Estimates, from a fitted model

Columns: ML-estimated formation energy [eV/atom]; ML-estimated coefficient of linear thermal expansion [10⁻⁶ K⁻¹]; ML-estimated room-temperature thermal conductivity [W/mK]; ML-estimated volume per atom [Å³]
DyHO0.85Te0.15 = -2.35, 12.9, 2.96, 13.4
Ba2NCl = -1.63, 17.0, 1.29, 27
Al2TiO4F2 = -3.51, 7.8, 6.4, 10.3
PbPd = -0.36, 16.4, 31.6, 21
Mg(GaH4)2 = 0.00, 22.9, 4.43, 13.7
Y4Te5 = -1.63, 13.1, 3.29, 30
InRb3I6 = -1.28, 36.8, 0.390, 46
Cr2H2O7 [P-1, No. 2] = -1.39, 25.6, 2.33, 12.3
Pr2Ni = -0.22, 15.0, 3.50, 26
CsPbBr2.82Cl0.18 = -1.43, 31.0, 0.250, 39
FeNdS3 = -1.50, 13.6, 1.55, 19.6
CdO2 = -0.84, 11.5, 5.7, 12.4
BeAlSeCl9 = -1.17, 29.7, 0.96, 27
GaNa3Cl6 = -1.85, 33.1, 0.96, 24
Ni2BaF6 = -2.92, 16.9, 2.78, 13.1
Au2In = -0.16, 20.7, 42.4, 18.6
SrNaN = -0.38, 18.8, 3.09, 18.8
CsBrO = -1.24, 43.9, 0.56, 31
NiGaF5 = -2.64, 16.0, 4.68, 11.6
VCr7 [R-3m, No. 166] = 0.02, 7.7, 56, 12.1
Sn2O3 = -1.73, 13.7, 6.1, 15.9
Mg4Y [P6_3/mmc, No. 194] = -0.08, 18.3, 24.0, 25
La6TeO12 = -3.36, 10.4, 2.37, 15.8
ScC = -0.71, 9.1, 20.6, 12.6
Er2Dy = -0.09, 10.9, 8.8, 31
TcRb2Cl6 = -1.63, 34.4, 0.87, 28
WCa3S3Se2 = -1.68, 12.4, 2.07, 23
Hg3Tl2Sm2Se7 = -0.93, 13.5, 0.435, 28
Zr2Lu2O7 = -3.80, 9.0, 1.83, 12.8
MoSr3O6 [Fm-3m, No. 225] = -2.84, 11.3, 2.02, 14.6
Zn3Dy2SO5 = -2.64, 8.7, 4.01, 14.1
Na2FeGeS4 = -0.93, 14.9, 1.64, 22